{"formula": "K2MgNiSi2O7", "sg": "P312", "case": "for T = 300 K", "xc": "ML-r²SCAN+U", "lattice thermal conductivity κl in the absence of isotopic disorder [W m⁻¹ K⁻¹]": 5.6}
{"formula": "SnAs2Se6", "sg": "R3", "case": "for T = 300 K", "xc": "ML-r²SCAN+rVV10", "lattice thermal conductivity κl in the absence of isotopic disorder [W m⁻¹ K⁻¹]": 2.20}
{"formula": "KAlGeSe4", "sg": "P21", "case": "for T = 300 K", "xc": "ML-r²SCAN+rVV10", "lattice thermal conductivity κl in the absence of isotopic disorder [W m⁻¹ K⁻¹]": 0.77}
{"formula": "Li2Mn(OH)6·2H2O", "sg": "P21/c", "case": "for T = 300 K", "xc": "ML-r²SCAN+rVV10", "lattice thermal conductivity κl in the absence of isotopic disorder [W m⁻¹ K⁻¹]": 3.9}
{"formula": "NaCu15Mo8O32", "sg": "C2", "xc": "ML-r2SCAN meta-GGA", "mean κ_lat at 300 K with no phonon–isotope scattering (r2SCAN phonon BTE) [W m⁻¹ K⁻¹]": 0.94}
{"formula": "SrHfN2", "sg": "P4/nmm", "case": "for T = 300 K", "xc": "ML-r2SCAN meta-GGA", "lattice thermal conductivity κl in the absence of isotopic disorder [W m⁻¹ K⁻¹]": 6.6}
{"formula": "ordered CdTe0.75S0.25", "sg": "P-43m", "xc": "ML-r²SCAN+rVV10", "mean κ_lat at 300 K with no phonon–isotope scattering (r2SCAN phonon BTE) [W m⁻¹ K⁻¹]": 3.4}
{"formula": "SrClF", "sg": "P32", "case": "for T = 300 K", "xc": "ML-r²SCAN+U", "lattice thermal conductivity κl in the absence of isotopic disorder [W m⁻¹ K⁻¹]": 1.75}
{"formula": "Sb2SnTe4", "sg": "Pmma", "case": "for T = 300 K", "xc": "ML-r²SCAN+rVV10", "lattice thermal conductivity κl in the absence of isotopic disorder [W m⁻¹ K⁻¹]": 0.88}
{"formula": "Zr3Au3Bi4", "sg": "I-43d", "case": "for T = 300 K", "xc": "ML-r²SCAN+rVV10", "lattice thermal conductivity κl in the absence of isotopic disorder [W m⁻¹ K⁻¹]": 1.44}
{"formula": "CuGeIrS4", "sg": "P2", "case": "at 300 K", "xc": "ML-r2SCAN meta-GGA", "lattice thermal conductivity κl in the absence of isotopic disorder [W m⁻¹ K⁻¹]": 12.0}
{"formula": "RbSi2O4(OH)", "sg": "Pna21", "case": "for T = 300 K", "xc": "ML-r2SCAN meta-GGA", "lattice thermal conductivity κl in the absence of isotopic disorder [W m⁻¹ K⁻¹]": 1.24}
{"formula": "Mg4OF6", "sg": "P42/nmc", "case": "for T = 300 K", "xc": "ML-r2SCAN meta-GGA", "lattice thermal conductivity κl in the absence of isotopic disorder [W m⁻¹ K⁻¹]": 10.7}
{"formula": "Ba2Sn3O8", "sg": "P63mc", "case": "at 300 K", "xc": "ML-r2SCAN meta-GGA", "lattice thermal conductivity κl in the absence of isotopic disorder [W m⁻¹ K⁻¹]": 4.0}
{"formula": "Mg8Hg16Se21S3", "sg": "P-1", "case": "temperature: 300", "xc": "ML-r2SCAN meta-GGA", "mean κ_lat at 300 K with no phonon–isotope scattering (r2SCAN phonon BTE) [W m⁻¹ K⁻¹]": 0.37}
{"formula": "Ca2SnS3", "sg": "Immm", "xc": "ML-r²SCAN+rVV10", "mean κ_lat at 300 K with no phonon–isotope scattering (r2SCAN phonon BTE) [W m⁻¹ K⁻¹]": 3.7}